About these data: all values are estimated by a machine-learned model of the named method and are neither calculated nor measured. Some random noise has been added.

The ML-predicted r2SCAN meta-GGA dopant segregation energy for the ScGe/Si(110) interface with Se at a site normally held by Si (remark: an idealized interface) is -2.8 eV.
For the energy of segregation (dopant at the optimal interface site minus dopant in the semiconductor) of Cl at an interstitial site at an interface site in the Hf5Ge3/Si(111) stack (remark: an idealized interface), ML-predicted r2SCAN meta-GGA yields about -4.7 eV.
We consider the Cr_i defect where Cd meets SiGe(110) (remark: an idealized interface), for which the ML-predicted r2SCAN meta-GGA dopant segregation energy (positive if the dopant prefers the semiconductor interior to every interface site) is -0.6 eV.
The value we adopt for the ML-predicted r2SCAN meta-GGA segregation energy of a single Sc interstitial located at the Si(100)/ZrCr2 (relaxed from COD 1524738) boundary (remark: an idealized interface) is -2.3 eV.
With ML-predicted r2SCAN meta-GGA, the bulk-to-interface segregation energy for interstitial O where CoSi (FeSi type) meets Ge(100) (remark: an idealized interface) is -1.1 eV.
ML-predicted r2SCAN meta-GGA interface segregation energy (lowest-energy interface site minus semiconductor bulk site) for the Sc interstitial located at the Ge(111)/Zr2Si boundary (remark: an idealized interface): about -2.4 eV.
